Wherever a method is named below, the value is a machine-learned estimate of what it would give, not a calculation or measurement. Some random noise has been added.

Here the film-substrate work of separation (including relaxation, with the impurity remaining on the surface where it is more stable) for a layer of Pb(001) on a substrate of MnP-type NiSi(011) with 4.0 atoms of H per square nanometre sandwiched between them (remark: this method has passed no lab check, and failed one on pairs that react) is given by surrogate r2SCAN+rVV10 as 1.1 J/m².
Applied to the Ir(111)/corundum-type Al2O3(01-12) interface after the addition of 3.1e14 O atoms per square centimetre (remark: not checked against measurements), surrogate r2SCAN gives the relaxed separation work as 0.7 J/m².
What does surrogate r2SCAN give for the relaxed separation work of the Tl(0001)/molybdenum disilicide-type MoSi2(001) junction incorporating a sheet density of 2.9e14 H atoms per cm² (remark: not checked against measurements)? 0.6 J/m2.
Within the surrogate r2SCAN+rVV10 approximation, the work of separation (relaxed separated slabs minus the joined interface, per unit area, with the impurity on its preferred side) for Cd(0001) deposited over H at an areal density of 13.1 nm^-2 on zinc blende-type SiC(110) (remark: this method failed its lab check) takes the value 0.33 J/m².
